Ca6N2Te3 in P63/mmc was studied in ML-r²SCAN+rVV10, where its hole eff. mass equals 0.62 mₑ.
Rb2TiAg2N3O16 in P-1 was studied in ML-r²SCAN, where its hole eff. mass equals 8.3 mₑ.
Within ML-r²SCAN+rVV10, Rb2LaAt2H2Br in P21/c is found to have a hole eff. mass of 2.82 mₑ.
Within ML-r²SCAN, LaPaSi2O8 in I-4m2 is found to have a hole eff. mass of 2.38 mₑ.
Within ML-r²SCAN+rVV10, C12H14N10O in P-1 is found to have a hole eff. mass of 9.9 mₑ.
CaSi4O9 in C2 was studied in ML-r²SCAN, where its hole eff. mass equals 5.2 mₑ.
Ga3O3N in R-3m was studied in ML-r²SCAN, where its hole eff. mass equals 2.26 mₑ.
Within ML-r²SCAN, Hf6Ti3BN13 in I-42d is found to have a hole eff. mass of 1.04 mₑ.
HgZnI2 in I-4m2 was studied in ML-r²SCAN, where its hole eff. mass equals 0.87 mₑ.
Ac4Si2O7Te3 in C2/c was studied in ML-r²SCAN, where its hole eff. mass equals 0.97 mₑ.
Within ML-r²SCAN, weberite-type Nd3NbO7 in Pnma is found to have a hole eff. mass of 2.51 mₑ.
Within ML-r²SCAN, Ba4Y2Ti4O15 in C2/c is found to have a hole eff. mass of 4.1 mₑ.
Sr2ZnMoO6 in I-4m2 was studied in ML-r²SCAN, where its hole eff. mass equals 1.44 mₑ.
CsTl4V2AsO11 in C2 was studied in ML-r²SCAN, averaged at 300 K, over all directions, where its average hole effective mass equals 3.8 mₑ.
Within ML-r²SCAN+U, PuVO3 in P21/c is found to have a hole eff. mass of 13.0 mₑ.
Within ML-r²SCAN+rVV10, C10H8AgClN2 in C2/c is found to have a hole eff. mass of 5.4 mₑ.
Within ML-r²SCAN+U, Co4InO8 in Cm is found to have a hole eff. mass of 5.0 mₑ.
CsLiMnS2 in I-4m2 was studied in ML-r²SCAN+rVV10, where its hole eff. mass equals 2.56 mₑ.
Within ML-r²SCAN+rVV10, C10H10F6N2Ge in Ibam is found to have a hole eff. mass of 5.4 mₑ.
CrSi4O11 in Pmc21 was studied in ML-r²SCAN+U, where its hole eff. mass equals 7.4 mₑ.
Within ML-r²SCAN+U, K4CaPu3Nb2CrO18 in Im-3m is found to have a hole eff. mass of 2.60 mₑ.
Within ML-HSE06 with spin-orbit coupling where it matters, averaged at 300 K, over all directions, CsRbSr2Bi2 in P4mm is found to have an average hole effective mass (HSE06) of 1.75 mₑ.
Within ML-r²SCAN+U, ZrAsO4 in P2/c is found to have a hole eff. mass of 2.40 mₑ.
Within ML-r²SCAN+rVV10, LiMgRhCl6 in R-3m is found to have a hole eff. mass of 3.7 mₑ.